Estimated by a model fitted to DFT

When Cu at the Ga position next to Cd at the Ga position (Cu_Ga–Cd_Ga) in beta-Ga2O3 (C2/m) is calculated with ML-estimated HSE06 (remark: shallow levels aren't counted), the ε(+2/+1) − E_v is 0.22 eV. When S at the N position next to Mn at the Ga position (S_N–Mn_Ga) in wurtzite GaN (P63mc) is calculated with ML-predicted HSE06, the pair binding energy for (Mn_Ga–S_N)^{+2} formed from Mn_Ga^{+1} + S_N^{+1} (positive means attraction) is -0.12 eV. We ran estimated HSE06 on N at the As position next to an As-on-B antisite defect (N_As–As_B) in cubic BAs (F-43m) and found that its pair binding energy for (As_B–N_As)^{0} formed from As_B^{0} + N_As^{0} (positive means attraction) is 1.81 eV. When Sc on Si's site next to interstitial Cr in β-Si3N4 (P63/m) is calculated with surrogate HSE06 (remark: shallow levels aren't counted), the ε(+2/+1) − E_v is 0.62 eV.